Machine-learning estimates, not calculations

surrogate r²SCAN gives the Mo–vacancy pair moving on the Ge sublattice in GeO2 (space group P4_2/mnm) (rutile, -2 charge state) a migration barrier of 3.36 eV. ML-estimated HSE06 gives Se_i migration in Al5Y3O12 (space group Ia-3d) (garnet, neutral) a migration barrier of 0.84 eV. ML-predicted r²SCAN gives Sc_i migration in AlN (+1 charge state) a migration barrier of 1.78 eV. ML-predicted HSE06 predicts that the P–vacancy pair moving on the O sublattice in HfSiO4 (space group I4_1/amd) (zircon-type, +1 charge state) has a migration barrier of 2.57 eV. ML-estimated HSE06 gives the Cl–vacancy pair moving on the O sublattice in ZrSiO4 (space group I4_1/amd) (zircon-type, +3 charge state) a migration barrier of 2.76 eV. estimated r²SCAN gives Sb migration by the vacancy mechanism in NiSi2 (space group Fm-3m) (fluorite-type, on Ni's site, paired with a vacancy of Ni) a migration barrier of 3.39 eV. ML-predicted r²SCAN predicts that Ni migration by the interstitial mechanism in ZrO2 (space group P21/c) (monoclinic, charge +1) has a migration barrier of 2.55 eV. ML-predicted r²SCAN gives Fe migration by the interstitial mechanism in SnO2 (space group P42/mnm) (rutile, charge +2) a migration barrier of 0.58 eV. ML-predicted r²SCAN gives C_i migration in Si (+2 charge state) a migration barrier of 0.84 eV. surrogate HSE06 gives Ru_i migration in SiC (space group P6_3mc) (4H, +1 charge state) a migration barrier of 2.46 eV. estimated r²SCAN predicts that the P–vacancy pair moving on the Be sublattice in BeO (space group P6_3mc) (wurtzite, -1 charge state) has a migration barrier of 2.54 eV. ML-estimated r²SCAN gives F migration by the interstitial mechanism in WSe2 (space group P63/mmc) (bulk 2H, charge +1) a migration barrier of 1.32 eV. ML-HSE06 gives Co_i migration in SnO (space group P4/nmm) (tetragonal, neutral) a migration barrier of 0.46 eV. ML-r²SCAN predicts that Ti migration by the interstitial mechanism in HfO2 (space group Pca21) (polar orthorhombic, charge +1) has a migration barrier of 2.71 eV. estimated HSE06 gives Sc_i migration in La2O3 (space group P-3m1) (hexagonal, +1 charge state) a migration barrier of 1.21 eV. ML-r²SCAN predicts that Sn_i migration in ZnTe (-2 charge state) has a migration barrier of 1.05 eV. ML-estimated r²SCAN gives the La–vacancy pair moving on the Ga sublattice in Ga2O3 (space group C2/m) (β-phase, -3 charge state) a migration barrier of 2.36 eV. surrogate r²SCAN gives the S–vacancy pair moving on the Rh sublattice in Rh a migration barrier of 1.19 eV. ML-predicted r²SCAN gives Se_i migration in Ge (+2 charge state) a migration barrier of 1.24 eV. ML-estimated HSE06 gives the Fe–vacancy pair moving on the Zn sublattice in ZnO (-1 charge state) a migration barrier of 1.19 eV. ML-predicted HSE06 gives the Mo–vacancy pair moving on the Ti sublattice in TiO2 (space group P4_2/mnm) (rutile, -2 charge state) a migration barrier of 2.35 eV. estimated r²SCAN gives H migration by the vacancy mechanism in TiN (space group Fm-3m) (rock-salt, on N's site, paired with a vacancy of N) a migration barrier of 2.54 eV. ML-HSE06 gives I migration by the vacancy mechanism in InP (space group F-43m) (zinc-blende, on P's site, paired with a vacancy of P, charge +3) a migration barrier of 2.51 eV. ML-r²SCAN gives the Sr–vacancy pair moving on the Co sublattice in CoSi2 (space group Fm-3m) (fluorite-type) a migration barrier of 2.92 eV.